Estimates, from a fitted model

Each compound, then its ML-estimated linear coefficient of thermal expansion [10⁻⁶/K]
Fe1 Ir2 S4 | 8.5
Zn1.21Cu0.79 | 18.6
Cs4Ba3Se5O20 | 25.5
F6 Ru1 Sr1 | 17.3
Pt0.81Rh0.19 | 9.0
Hf3.94Tb0.06TaC4.7 [No. 225] | 7.4
VC0.2N0.8 | 8.7
As7.76P0.24S8.1 | 31.5